Learned estimates of DFT results for possibly hypothetical materials (not simulated directly).

When AuCs2I5 in I4mm, #107 is calculated with ML-r2SCAN+rVV10, the c-axis electron effective mass is 1.9 m_e.
We ran ML-r²SCAN on NbEuNaKO5 in P4/nmm, #129 and found that its c-axis electron effective mass is 20 m_e.
When Ti5H8N4O4 in Cc, #9 is calculated with ML-r2SCAN+rVV10, the c-axis electron effective mass is 5 m_e.
We ran ML-r2SCAN+U on CoO(OH) in Pmn21 and found that its c-axis electron effective mass is 1.8 m_e.
We ran ML-r2SCAN+rVV10 on MgCd2Te3 in Pnma, #62 and found that its c-axis electron effective mass is 0.18 m_e.
When VTa9O25 in I-4, #82 is calculated with ML-r2SCAN+U, the c-axis electron effective mass is 2.3 m_e.
We ran ML-r2SCAN+rVV10 on Co2H16C13N8O12 in R3 and found that its c-axis electron effective mass is 14 m_e.
When HgTl2Cl4 in Pbam, #55 is calculated with ML-r2SCAN+rVV10, the c-axis electron effective mass is 0.5 m_e.
We ran ML-r²SCAN on La2PH2I in P-3m1 and found that its c-axis electron effective mass is 0.6 m_e.
When Al3Ca4LiH15 in P-1, #2 is calculated with ML-r2SCAN+rVV10, the c-axis electron effective mass is 0.9 m_e.
We ran ML-r²SCAN on InLi7F10 in I-4, #82 and found that its c-axis electron effective mass is 1.0 m_e.
When Au3LaF12 in R-3c, #167 is calculated with ML-r²SCAN, the c-axis electron effective mass is 7 m_e.
We ran ML-r2SCAN+rVV10 on BiAu2Rb4Sb in Amm2, #38 and found that its c-axis electron effective mass is 0.5 m_e.
We ran ML-r²SCAN on Mg2SrPN in P4/mmm, #123 and found that its c-axis electron effective mass is 0.23 m_e.
We ran ML-r2SCAN+rVV10 on Pb2TlNaI6 in R3, #146 and found that its c-axis electron effective mass is 1.2 m_e.
When Fe6Sr2NaSbO13 in P1, #1 is calculated with ML-r2SCAN+U, the c-axis electron effective mass is 6 m_e.
When ZrMnCa2S5 in Cmc21, #36 is calculated with ML-r²SCAN, the c-axis electron effective mass is 1.4 m_e.
When PbCa4O6 in R-3c, #167 is calculated with ML-r²SCAN, the c-axis electron effective mass is 0.5 m_e.
When CsK2SrCdBr7 in P-1 is calculated with ML-r2SCAN+rVV10, the c-axis electron effective mass is 0.5 m_e.
We ran ML-r2SCAN+U on ScFeCaO4 in P21/c, #14 and found that its c-axis electron effective mass is 19 m_e.
When C7H11ClN2TeS in C2, #5 is calculated with ML-r2SCAN+rVV10, the c-axis electron effective mass is 2.7 m_e.
When RaIn4Se7 in C2/c is calculated with ML-r2SCAN+rVV10, the c-axis electron effective mass is 0.21 m_e.
We ran ML-r2SCAN+U+rVV10 on Ru4RaBa7Cl32 in Imm2, #44 and found that its c-axis electron effective mass is 18 m_e.
When PbPa2Cs8Cl2O9 in P21/c, #14 is calculated with ML-r²SCAN, the c-axis electron effective mass is 2.6 m_e.
We ran ML-r²SCAN on CrBa2S4 in P21/m, #11 and found that its c-axis electron effective mass is 2.3 m_e.
When MnCrP2O8 in P21/m, #11 is calculated with ML-r2SCAN+U, the c-axis electron effective mass is 4 m_e.
When BaYO(BO3) in C2 is calculated with ML-r²SCAN, the c-axis electron effective mass is 0.6 m_e.
We ran ML-r²SCAN on Rb3SbW2O8 in P1, #1 and found that its c-axis electron effective mass is 5 m_e.
We ran ML-r²SCAN on BiBaNaS3 in Pnma, #62 and found that its c-axis electron effective mass is 1.5 m_e.
We ran ML-r²SCAN on MoZr7Ca4Sr4O24 in P-1, #2 and found that its c-axis electron effective mass is 1.8 m_e.
When Cr2Ca3Ge4O14 in C2/c, #15 is calculated with ML-r2SCAN+U, the c-axis electron effective mass is 1.3 m_e.
We ran ML-r²SCAN on GaAl2Be3H15 in C2221, #20 and found that its c-axis electron effective mass is 0.8 m_e.